ML estimates for materials that may not exist.

| Formula | Symmetry | System | Functional | Surface energy [J/m²] |
|---|---|---|---|---|
| VWTiAl | No. 47 | (001) slab | ML-r2SCAN | 2.3 |
| YCuNiS4 | No. 156 | (01-12) slab | ML-r²SCAN+rVV10 | 0.7 |
| Pb2P2Te6 | P21/c | (001) surface | ML-r²SCAN+rVV10 | 0.3 |
| Co2WTe2 | No. 65 | (511) slab | ML-r2SCAN | 0.2 |
| Zn9Se3S4O2 | R-3m | (11-23) surface | ML-r2SCAN | 0.4 |
| CaNi4Bi2 | No. 136 | (100) slab | ML-r2SCAN | 0.9 |
| Sc4CuZn2Al | No. 166 | (10-14) slab | ML-r2SCAN | 1.5 |
| Cd2Si3Hg4Te12 | P-3m1 | (10-16) surface | ML-r²SCAN+rVV10 | 0.3 |
| Sr2BiZr | No. 11 | (001) slab | ML-r2SCAN | 0.4 |
| TiVMo3 | No. 63 | (130) slab | ML-r2SCAN | 2.9 |
| TaNbC2 | No. 123 | (111) slab | ML-r2SCAN | 2.0 |
| K10CuNiSb4 | No. 166 | (10-11) slab | ML-r2SCAN | 0.2 |
| Ta4Si3 | Cmcm | (010) surface | ML-r2SCAN | 2.1 |
| TiTaN3 | R3c | (01-18) surface | ML-r2SCAN | 1.6 |
| MgGeS2 | No. 166 | (10-17) slab | ML-r²SCAN+rVV10 | 0.5 |
| FeMn3Ge | No. 63 | (001) slab | ML-r2SCAN | 1.5 |
| Mg5SiSb2 | No. 119 | (411) slab | ML-r²SCAN+rVV10 | 0.7 |
| K20Ca2Zn3P34 | No. 166 | (10-17) slab | ML-r2SCAN | 0.3 |
| Dy6O7Se2 | No. 10 | (102) slab | ML-r2SCAN | 0.8 |
| Er(IO3)3 | P21/c | (111) surface | ML-r²SCAN+U | 0.5 |
| Sc4TiGa5 | No. 123 | (105) slab | ML-r2SCAN | 1.3 |
| VB4 | No. 71 | (010) slab | ML-r2SCAN | 3.0 |
| Zr3InGa2Cu2Rh | No. 63 | (131) slab | ML-r2SCAN | 1.7 |
| Gd3YRh2O4 | C2/m | (010) surface | ML-r2SCAN | 1.2 |